Neither calculated nor measured, every value below is a machine-learned model's estimate of what the named method would find. Some random noise has been added.

The estimated HSE06 neutral-pair binding energy for the Ba-on-Ge substitution directly beside F on the Ge sublattice in Ge is about 3.7 eV.
This section concerns the V_In defect and Li on the Ga sublattice in adjacent positions in the In0.5Ga0.5As, with In and Ga in alternate (001) planes (the real alloy is mostly random) lattice, whose binding energy (energy released when two neutral defects form a neutral pair) in estimated HSE06 is about 1.6 eV.
Going by estimated r2SCAN+rVV10, the relaxed work of separation (cost per unit area of detaching the film, with the impurity on the more favourable face) for TiN(001) on C49-type TiSi2(111) with O at 13.1 atoms per nm² trapped beneath the film (remark: this method has passed no lab check, and failed one on pairs that react) should be 0.3 J/m².
For a pair of adjacent defects in θ-Al2O3 comprising the Be_Al substitutional defect and N occupying one O site, the pairing energy (isolated neutral defects minus neutral pair, positive if bound) at the estimated HSE06 level of theory is 0.9 eV.
The estimated r2SCAN value of the best-site segregation energy (interface minus semiconductor interior) for Te at a site normally held by Si at the interface between ScPd3 and Si(111) (remark: an idealized interface) is -2.06 eV.
We consider a defect pair in HfZrO4 with substitutional Mn on the Hf site next to F occupying one O site, for which the estimated HSE06 pair binding energy (energy of the isolated neutral defects minus that of the neutral pair) is 4.87 eV.
The estimated HSE06 number for the binding energy (neutral pair relative to its separate neutral parts, positive if bound) of Ag at an interstitial site immediately neighbouring La substituting for Mo in MoS2 (P63/mmc) is 1.7 eV.
The estimated HSE06 number for the neutral binding energy (referenced to the two isolated neutral defects, positive if pairing is favoured) of one P atom in place of a host In atom and N substituting for O in adjacent positions in the bixbyite In2O3 lattice is about 3.08 eV.
